Machine-learning estimates, not calculations

Calculations on Cu$_2$CdSiTe$_4$(103) grown on AgScO$_2$(0001) with ML-estimated r²SCAN+rVV10 yield a work of separation of 1.17 J/m².

Calculations on the ilmenite-structured ZnTiO$_3$(10$\bar{1}$4)/Pt(111) interface with ML-estimated r²SCAN+rVV10 (remark: this method failed a lab check: a work of adhesion's change between two substrates) yield a work of separation of 1.19 J/m².

With ML-estimated r²SCAN+rVV10, we obtain for Yb(110) grown on NdTe(100) a work of separation of 1.03 J/m².

Calculations on Cmcm ZrTe5(010) on Pmmn RuB2(100) with ML-estimated r²SCAN+rVV10 yield a work of separation of 1.1 J/m².

With ML-estimated r²SCAN+rVV10, we obtain for RbTmO$_2$(10$\bar{1}$4) grown on AgScSe$_2$(10$\bar{1}$0) a work of separation of 0.62 J/m².

With ML-estimated r²SCAN+rVV10, we obtain for BaNb$_4$O$_6$(100) grown on ThOSe(001) (remark: this method failed a lab check: work of separation) a work of separation of 1.17 J/m².

With ML-estimated r²SCAN+rVV10, we obtain for C2/m CoGe(110) on Fm-3m Ni(100) a work of separation of 3.82 J/m².

With ML-estimated r²SCAN+rVV10, we obtain for cubic GeTe(100) grown on Cu$_3$TaTe$_4$(100) a work of separation of 0.66 J/m².

With ML-estimated r²SCAN+rVV10, we obtain for the orthorhombic perovskite-structured LaInO$_3$(010)/Sr(111) interface (remark: this method failed a lab check: a work of adhesion's change between two substrates) a work of separation of 3.12 J/m².

With ML-estimated r²SCAN+rVV10, we obtain for Sc$_3$InN(100) grown on MnIr(112) a work of separation of 3.27 J/m².

With ML-estimated r²SCAN+rVV10, we obtain for the HfO$_2$(101) (tetragonal zirconia type)/CuZn(110) interface (remark: this method failed a lab check: a work of adhesion's change between two substrates) a work of separation of 0.73 J/m².

Calculations on ScPt(111) grown on ZrTe$_5$(010) with ML-estimated r²SCAN+rVV10 yield a work of separation of 1.54 J/m².

With ML-estimated r²SCAN+rVV10, we obtain for RhSi(110) grown on Na$_3$Sb(0001) (remark: this method failed a lab check: work of separation) a work of separation of 0.97 J/m².

Calculations on MoN(11$\bar{2}$0) grown on TiS$_2$(0001) with ML-estimated r²SCAN+rVV10 (remark: this method failed a lab check: work of separation) yield a work of separation of 1.56 J/m².

With ML-estimated r²SCAN+rVV10, we obtain for Ta$_5$Si$_3$(110) grown on LiC(011) (remark: this method failed a lab check: work of separation) a work of separation of 2.07 J/m².

Calculations on TmIn$_3$(100) grown on Rh(111) with ML-estimated r²SCAN+rVV10 yield a work of separation of 3.71 J/m².